CeRb2CsF6 (P21/c, #14) by ML-r²SCAN+U+rVV10 => formation energy -3.49 eV/atom
RbRaIrO4 (I4mm) by ML-r2SCAN meta-GGA => formation energy -1.70 eV/atom
Bi4La9Ac3Te12S16 (Amm2, #38) by ML-r2SCAN meta-GGA => electronic permittivity 10.2
HoMnPS (P-62c) by ML-HSE06 hybrid DFT => electronic permittivity 9.6
VSb2 on ZnO(10-10) by ML-r2SCAN meta-GGA => interface energy 0.60 J/m²
SnRuMnCr (C2, #5) by ML-r2SCAN meta-GGA => shear modulus 66 GPa
In2La2BaS7 (Pbam, #55) by ML-HSE06 hybrid DFT => electronic permittivity 6.39
Sn7Gd3 (Cmmm, #65) by ML-r2SCAN meta-GGA => formation energy -0.54 eV/atom
ZrPd2Y2 (C2/c, #15) by ML-r²SCAN+rVV10 => shear modulus 23.9 GPa
non-crystalline As2S86Te12 by ML-r2SCAN meta-GGA (remark: a learned potential made the glass) => static dielectric constant 7.17
ONiB2 (Pnma, #62) by ML-r2SCAN meta-GGA => bulk modulus 183 GPa
interface between Pd(111) and TiO2(001) (anatase structure) by ML-r²SCAN+rVV10 (remark: this method failed a lab check) => work of separation 1.30 J/m²
CsB4CN3 (P-6m2, #187), (0001)-oriented surface by ML-r²SCAN+rVV10 => ionization potential 1.21 eV
SnGeVO6 (P42nm, #102), (110)-oriented surface by ML-r²SCAN+U => surface energy 0.97 J/m2
interface between Nb(110) and Ga2O3(100) (β-gallia structure) by ML-r²SCAN+rVV10 (remark: this method failed a lab check) => work of separation 1.86 J/m²
amorphous Mo87Al13 oxynitride with 41% N by ML-r²SCAN+rVV10 (remark: a learned potential made the glass) => formation energy -1.69 eV/atom
non-crystalline 48.6ZnO–38.4SnO2–13Ga2O3 (mol%) by ML-r²SCAN+rVV10 (remark: a learned potential made the glass) => density 5.98 g/cm³
Ga2GePt5 (C2/m, #12) by ML-r2SCAN meta-GGA => mean linear thermal expansion at 300 K 11.2 ppm/K
two-layer CuCN2H3 by ML-r²SCAN+rVV10 (remark: this method failed a lab check) => work of separation 0.352 J/m²
RbH15C13N2O3 (P-1, #2), (011)-oriented surface, from the bulk band edges by ML-r²SCAN+rVV10 => ionization potential 5.19 eV
Ti5Sn3 on Si(110) by ML-r²SCAN with HSE06 band edges (remark: this method failed a lab check) => electron barrier 0.35 eV
YCu2Sr6O9 (P-31m, #162) by ML-r²SCAN+rVV10 => predicted band gap 0.40 eV
Pd5Zn2As (Pbam) by ML-r2SCAN meta-GGA => plasma frequency 3.54 eV
Fm-3m Cs2GeF6(111)/R-3m NaInSe2(01-12) stack by ML-r²SCAN+rVV10 with HSE06 band edges => valence offset (film less substrate) -3.54 eV
Zr5Si2Ag6 (Pmmm, #47), (011)-oriented surface by ML-RPBE => adsorption energy of H by RPBE -0.73 eV
Mn2GeSn (P21, #4) by ML-GGA-PBEsol => bulk modulus 144 GPa
SnCrF6 (C2/m, #12) by ML-r²SCAN+U => hole mass 6.0 m_e
Pt2TeSe4 (P3m1) by ML-r²SCAN+rVV10 => bulk modulus 50.9 GPa
C17H17NSe4Cd (C2, #5), point defect V_N by ML-DD-RSH-CAM (remark: further charges may be stable) => transition level above valence band (+1/0) 1.03 eV
Pt(111) on S-ended Ti2SC(0001) (211 MAX structure) by ML-r²SCAN+rVV10 (remark: this method failed a lab check) => work of separation 1.95 J/m²
In5As3Se3 (Cm, #8), temperature: 300 by ML-r²SCAN+rVV10 => mean lattice thermal conductivity with one isotope of each element at 300 K by the Boltzmann equation in r2SCAN 4.7 W/(m K)
AlP(001) with a HfGa3 overlayer by ML-r2SCAN meta-GGA => interface energy 0.98 J/m²